NdZn3V4O12 (P21/m) by ML-r²SCAN => heat of formation -2.49 eV/atom
monolayer GaSe on VTe2 by ML-r2SCAN+rVV10 => unrelaxed work of adhesion 0.25 J/m2
ZnPdF6 (R-3), T = 300 K by ML-r²SCAN => k_L (no isotope scattering) 7.5 W/(m K)
cubic SiC2N4(111) on a tetragonal CuGaSe2(110) substrate by ML-r2SCAN+rVV10 with HSE06 band edges => valence-band offset (SiC2N4 minus CuGaSe2) -1.89 eV
Pnma LaInO3(001) on C2/c Ta2O5(111) by ML-r2SCAN+rVV10 (remark: this method failed a lab check) => work of separation per unit area 1.81 J/m2
ZrAc7N8 (Fm-3m), interchange of one Ac atom and one Zr atom, charge: 0 by ML-r²SCAN => E_f (close antisite pair) -0.08 eV
ScAlF6 (P312), H_i, under the most favorable growth conditions for the defect by ML-r2SCAN with HSE06 band edges (remark: further charges may be stable) => formation energy (E_F = E_g/2) 1.18 eV
C9H7BrCrN3O2(103) surface (P-1), from the bulk band edges by ML-r2SCAN+rVV10 => ionization energy 5.84 eV
Ta5Si3/ZnSe(001) interface by ML-r2SCAN with HSE06 band edges (remark: this method failed a lab check) => Schottky barrier height for electrons 1.12 eV
RbMoSbO6 (P41) by ML-r²SCAN => hole effective mass 5.6 m_e
Y3TaN4(40-3) surface (C2/m) by ML-r²SCAN => workfunction 1.68 eV
CoGa3O6 (P-3m1) by ML-r2SCAN+U => estimated bandgap 2.46 eV
NiAl(110) deposited on ZrSi2(001) (C49 structure) by ML-r2SCAN+rVV10 (remark: this method failed a lab check) => interface separation energy 2.68 J/m2
K8SnSb4 (Fd-3m) by ML-r2SCAN+rVV10 => heat of formation -0.57 eV/atom
C (P63/mmc), dilute Si solute by ML-r2SCAN+rVV10 => solution energy referenced to the solute's elemental chemical potential 4.62 eV
amorphous W12Te88 by ML-r2SCAN+rVV10 (remark: a learned potential made the glass) => formation energy 0.05 eV/atom
P-4m2 InGaP2(100) [zincblende (110)] on P4/nmm BaHfN2(001) by ML-r2SCAN+rVV10 (remark: this method failed a lab check) => work of separation per unit area 0.62 J/m2
MgNb6Al2Cd4Ag3 (P4/mmm) by ML-r²SCAN => intraband plasma energy at the r2SCAN level 4.23 eV
amorphous Ga27Sb17As16Se40 by ML-r²SCAN (remark: a learned potential made the glass) => ε(0) 17.9
Sr3Ca2Si2N6(001) surface (C2/c), from the bulk band edges by ML-HSE => ionization energy 2.51 eV
Mg2BeO3(310) surface (Cmc21) by ML-r²SCAN => surface energy per unit area 1.41 J/m2
NaVMoO6 (Pnma) by ML-r²SCAN => modulus of rigidity (G) 29.2 GPa
ZrO2 with a crystalline Zr3Hf metal gate, with 4.5 O/nm² at the interface by ML-r²SCAN (remark: a learned potential made the glass; this method failed a lab check) => effective work function 3.50 eV
amorphous Ge50Pd25Sn25 oxide by ML-r2SCAN+rVV10 (remark: a learned potential made the glass) => Young's modulus (Y) 68 GPa
Sm3NiGaS7 (P63) by ML-r2SCAN and r2SCAN+rVV10 => static dielectric constant κ 15.2
Si-Y-O-N glass (cation ratio Si:Y = 74:26, N/(N+O) = 0.38) by ML-HSE (remark: a learned potential made the glass) => estimated band gap including tail states 4.49 eV
amorphous Al93Sr7 oxynitride with 50% N by ML-r²SCAN (remark: a learned potential made the glass) => ε(0) 9.8
BaSrPtO3 (C2/m) by ML-r²SCAN => modulus of rigidity (G) 53 GPa
CaYCo6Si4 (Imma) by ML-r²SCAN => estimated bandgap 0.00 eV
P6/mmm YB2(11-20) on P63mc CdSe(10-10) by ML-r2SCAN+rVV10 with HSE06 band edges (remark: this method failed a lab check) => Schottky barrier height for electrons -0.13 eV
TbGeO3Cl (C2/m) by ML-HSE => electronic part of the relative permittivity (ε_el) 3.30
C9H6BrClO (P21/c) by ML-HSE => estimated bandgap 3.71 eV